Output of a DFT surrogate for possibly hypothetical materials (not first-principles results).

ML-DFT (r2SCAN) run on LiNaSbAsO6 (Pnna) finished: ε∞ = 3.23